A fitted model's guesses for known or invented materials (not first-principles results)

LaMg3N3 (space group P2/c, monoclinic) / ML-DFT (r2SCAN) / static dielectric constant: 27
MgO3Sn (space group R3m, rhombohedral) / ML-r²SCANh / static dielectric constant: 10
Al2C3MgSi (space group C2/c, monoclinic) / ML-DFT (r2SCAN) / static dielectric constant: 21
BeHgNbO7Sb (space group P1, triclinic) / ML-r²SCAN and r²SCAN+rVV10 / static dielectric constant: 23
La6MoO12 (space group P1, triclinic) / ML-DFT (r2SCAN) / static dielectric constant: 25
B3O10Sr4Y (space group Cm, monoclinic) / ML-DFT (r2SCAN) / static dielectric constant: 11
Al2SnO5 (space group P-3m1) / ML-r²SCAN and r²SCAN+rVV10 / static dielectric constant: 8
Bi2CrO6 (space group C2/c, monoclinic) / ML-hybrid DFT (HSE06) / static dielectric constant: 36
tetragonal Er2Ge2O7 / ML-DFT (r2SCAN) / static dielectric constant: 11
F6K2Sn (space group C2/c, monoclinic) / ML-r²SCAN0 / static dielectric constant: 6.0
CaO13Ti6 (space group C2/m, monoclinic) / ML-r²SCANh / static dielectric constant: 40
F2MnRa2S2 (space group P2/c, monoclinic) / ML-r²SCAN and HSE06 / static dielectric constant: 11
C2O5Ra (space group Cm, monoclinic) / ML-hybrid DFT (HSE06) / static dielectric constant: 7
CaGa3LaTe7 (space group P2_1, monoclinic) / ML-DFT (r2SCAN) / static dielectric constant: 15
La3MoO6 (space group P21/c) / ML-DFT (r2SCAN) / static dielectric constant: 25
N8Ni4O23 (space group P1, triclinic) / ML-r²SCAN+U and HSE06 / static dielectric constant: 4.9